Estimated by a model fitted to DFT

* α-Al2O3, 1NN complex of Li at a site normally held by Al with Ba substituting for Al: ML-predicted HSE06 (remark: shallow levels aren't counted) 0/-1 level, VBM-referenced 1.92 eV
* crystalline InGaZnO4, with Ga and Zn ordered in rows, Te_O-W_In complex: ML-HSE06 binding energy with pair and constituents neutral 0.31 eV
* m-ZrO2, Mn-on-Zr substitution directly beside a single W atom replacing Zr: ML-estimated HSE06 (remark: shallow levels aren't counted) transition level above valence band (-1/-2) 4.04 eV
* rutile GeO2, single Cl atom replacing O immediately neighbouring Ca substituting for Ge: ML-estimated HSE06 binding energy (positive if they attract) (Ca_Ge(+1) + Cl_O(+1) → Ca_Ge–Cl_O(+2)) 0.54 eV
* wurtzite AlN, Fe substituting for Al paired with a Fe atom occupying an Al site: ML-HSE06 binding energy for E_F pinned at the valence band's top -0.29 eV
* wurtzite ZnO, K interstitial beside Mo in place of one Zn atom: ML-predicted HSE06 binding energy, neutral complex from neutral partners -0.14 eV
* cubic BN, Si occupying one N site in the first coordination shell of the Hf_B substitutional defect: ML-estimated HSE06 binding energy (positive if they attract) (Fermi level at the valence band's top) -0.17 eV
* 4H-SiC, As_C-P_Si pair: ML-estimated HSE06 fixed-charge binding energy for As_C(+1) + P_Si(+1) + 2 e⁻ → As_C–P_Si(0) 0.77 eV
* Cu2O (space group Pn-3m), 1NN complex of Sr at a site normally held by Cu with the Si_Cu substitutional defect: ML-predicted HSE06 (remark: shallow levels aren't counted) thermodynamic +2/+1 level above the valence band 0.93 eV
* Hf0.5Zr0.5O2 in hafnia's polar orthorhombic form, with Hf and Zr in alternate (001) planes, nearest-neighbor pair of W on the Zr site and P replacing a Zr atom: surrogate HSE06 (remark: shallow levels aren't counted) +4/+3 charge-state transition energy above the VBM 0.22 eV
* diamond cubic Si (space group Fd-3m, No. 227), vanadium interstitial neighboring substitutional platinum: estimated HSE06 complex binding energy for (Pt$_{Si}$–vanadium$_{i}$)$^{1-}$ formed from Pt$_{Si}^{1-}$ + vanadium$_{i}^{0}$ (energy released on pairing) 1.54 eV
* zinc-blende ZnSe (space group F-43m), copper interstitial beside the selenium vacancy: ML-HSE06 energy gain upon v_Se(0) + Cu_i(-1) → v_Se–Cu_i(-1) 1.57 eV
* In2O3 (space group Ia-3), interstitially diffusing Ge carrying total charge +2, bixbyite: estimated r2SCAN migration enthalpy 1.27 eV
* beta-Ga2O3, B on Ga's site next to interstitial O: ML-predicted HSE06 Fermi-level-dependent binding energy at the host's own trapped hole's level 0.94 eV
* monoclinic HfO2 (space group P21/c), Mo occupying one Hf site paired with the In-on-Hf substitution at nearest-neighbour distance: surrogate HSE06 binding energy of the complex formed via In_Hf(-1) + Mo_Hf(+2) → In_Hf–Mo_Hf(+1) 0.58 eV
* rutile SnO2, Zr on Sn's site next to interstitial Cl: ML-predicted HSE06 binding energy at E_F = the valence band's top 0.35 eV
* C-type scandium oxide, complex formed by an interstitial vanadium atom and Te incorporated on the O sublattice: estimated DFT-HSE06 binding energy (positive if they attract) (Te_O(-2) + vanadium_i(-1) → Te_O–vanadium_i(-3)) 0.58 eV
* WSe2 (space group P63/mmc), F on interstitial sites, q = +1, bulk 2H: estimated HSE06 energy barrier for diffusion (excluding formation) 1.71 eV
* zircon (ZrSiO4), complex of carbon replacing an oxygen atom and a vacancy on the silicon site: surrogate HSE06 (remark: shallow levels aren't counted) ε(+6/+5) referenced to the valence band edge 0.1 eV
* wurtzite GaN, nearest-neighbor pair of interstitial Co and a V_N vacancy: ML-predicted HSE06 binding energy for E_F pinned at the valence band's top -1.3 eV
* germanium, nearest-neighbour pair of Mg substituting for Ge and an interstitial O atom: estimated HSE06 pair binding energy at total charge -2 0.31 eV
* LaAlO3 (space group R-3c), Cr migration by the interstitial mechanism, rhombohedral, charge +3: estimated r2SCAN kinetic barrier to long-range diffusion 2.31 eV
* α-quartz SiO2, Lu on Si's site next to Sr on Si's site: ML-predicted HSE06 fixed-charge binding energy (q = -3) -1.23 eV
* zinc-blende GaAs, substitutional N on the As sublattice paired with a C interstitial: surrogate HSE06 (remark: shallow levels aren't counted) thermodynamic charge transition level (+1/0) from the valence band 0.26 eV
* CuAu-I ordered InGaAs2, Ca on Ga's site next to I on As's site, an ordered alloy: ML-HSE06 binding energy (positive if they attract) (between neutral defects) 1.41 eV
* zinc-blende GaSb, N at an interstitial site in the first coordination shell of an extra Na atom between lattice sites: estimated HSE06 neutral binding energy 1.4 eV
* zinc-blende CdTe, Al substituting for Cd directly beside a single N interstitial: surrogate HSE06 energy released by the reaction Al_Cd(+1) + N_i(+1) → Al_Cd–N_i(+2) 0.05 eV
* hafnon, HfSiO4, Mg at a site normally held by Si with the Si vacancy as its nearest neighbour: estimated HSE06 association energy for Mg_Si(-2) + v_Si(0) → Mg_Si–v_Si(-2) 0.66 eV
* 2H-MoS2 (space group P63/mmc), Ta on Mo's site next to interstitial K: ML-estimated HSE06 binding energy (positive if they attract) (Fermi level at mid-gap) 0.39 eV
* ZnTe, C_Te bound to a nearest-neighbour Te vacancy in the 0 charge state, zinc-blende: ML-predicted r2SCAN activation energy for migration 1.82 eV
* SiGe, ordered as zinc blende (the real alloy is random), B on Ge's site next to Bi on Si's site: surrogate HSE06 binding energy, neutral complex from neutral partners 1.69 eV
* zinc-blende BAs, 1NN complex of As at a site normally held by B with a single Sb atom replacing B: ML-HSE06 (remark: shallow levels aren't counted) charge transition level (+3/+2) below the conduction band minimum 1.59 eV